These calculated values have been blurred a little, so none is exact.

System: In<sub>0.6875</sub>Al<sub>0.25</sub>Ga<sub>0.0625</sub>As/InAs, pseudomorphic on InAs(001); functional: approximate HSE06 + SOC; conduction band offset E<sub>c</sub>(second layer) − E<sub>c</sub>(first layer): about -0.33 eV.
The conduction band offset E<sub>c</sub>(second layer) − E<sub>c</sub>(first layer) obtained with approximate dielectric-dependent hybrid + SOC for β-AlGaO3/β-Al1.5In0.25Ga0.25O3 on β-AlGaO3(001) is about 0.07 eV.
The approximate HSE06 + SOC value of the conduction band offset E<sub>c</sub>(second layer) − E<sub>c</sub>(first layer) for InAlP (In fraction 0.3125)/In<sub>0.125</sub>Al<sub>0.875</sub>As<sub>0.4375</sub>P<sub>0.5625</sub>, pseudomorphic on AlAs<sub>0.875</sub>P<sub>0.125</sub>(001) is about 0.0 eV.
Using approximate dielectric-dependent hybrid + SOC, we find that the conduction band offset E<sub>c</sub>(second layer) − E<sub>c</sub>(first layer) for PbTiO<sub>3</sub>/YScO<sub>3</sub>, pseudomorphic on YScO<sub>3</sub>(001) (remark: this method failed a lab check: barrier for electrons) is about 3.36 eV.
The predicted conduction band offset E<sub>c</sub>(second layer) − E<sub>c</sub>(first layer) for β-Al<sub>0.5</sub>In<sub>0.25</sub>Ga<sub>1.25</sub>O<sub>3</sub>/β-(Al<sub>0.125</sub>Ga<sub>0.875</sub>)<sub>2</sub>O<sub>3</sub>, pseudomorphic on β-Al<sub>0.25</sub>Ga<sub>1.75</sub>O<sub>3</sub>(−201), using approximate dielectric-dependent hybrid + SOC, is about -0.2 eV.
Estimated conduction band offset E<sub>c</sub>(second layer) − E<sub>c</sub>(first layer) for β-Ga2O3/β-Al1.25Ga0.75O3 on β-Al0.25Ga1.75O3(010) (approximate dielectric-dependent hybrid + SOC): 1.26 eV.
The value we adopt for the approximate HSE06 + SOC conduction band offset E<sub>c</sub>(second layer) − E<sub>c</sub>(first layer) of Hg0.5625Zn0.4375S0.4375Se0.5625/Cd0.9375Mg0.0625S on Cd0.9375Mg0.0625S(001) is about 0.17 eV.
Modelling AlAsSb (Sb fraction 0.4375)/Al<sub>0.1875</sub>Ga<sub>0.8125</sub>As<sub>0.5625</sub>Sb<sub>0.4375</sub>, pseudomorphic on InP(001) with approximate HSE06 + SOC, one finds that the conduction band offset E<sub>c</sub>(second layer) − E<sub>c</sub>(first layer) is about -0.18 eV.
As for La<sub>0.5</sub>Y<sub>0.5</sub>ScO<sub>3</sub>/BaTiO<sub>3</sub>, pseudomorphic on La<sub>0.5</sub>Y<sub>0.5</sub>ScO<sub>3</sub>(001) (remark: this method failed a lab check: barrier for electrons), the conduction band offset E<sub>c</sub>(second layer) − E<sub>c</sub>(first layer) with approximate dielectric-dependent hybrid + SOC comes out at -2.75 eV.
In the case of AlGaAs (Al fraction 0.75)/AlGaAs (Al fraction 0.125), pseudomorphic on Al<sub>0.75</sub>Ga<sub>0.25</sub>As(110), the conduction band offset E<sub>c</sub>(second layer) − E<sub>c</sub>(first layer) from approximate HSE06 + SOC is -0.05 eV.
At the approximate HSE06 + SOC level, the conduction band offset E<sub>c</sub>(second layer) − E<sub>c</sub>(first layer) for ZnMgS (Zn fraction 0.0625)/ZnMgSe (Zn fraction 0.9375), pseudomorphic on GaAs(001) is -0.38 eV.
The approximate HSE06 + SOC data give the conduction band offset E<sub>c</sub>(second layer) − E<sub>c</sub>(first layer) for InGaSb (In fraction 0.4375)/In<sub>0.125</sub>Al<sub>0.75</sub>Ga<sub>0.125</sub>Sb, pseudomorphic on In<sub>0.375</sub>Ga<sub>0.625</sub>Sb(001) as about 0.62 eV.
Going by approximate HSE06 + SOC, the conduction band offset E<sub>c</sub>(second layer) − E<sub>c</sub>(first layer) for In<sub>0.0625</sub>Al<sub>0.9375</sub>As<sub>0.4375</sub>Sb<sub>0.5625</sub>/CdSe, pseudomorphic on CdSe(110) (remark: this method failed a lab check: barrier for electrons) should be -1.0 eV.
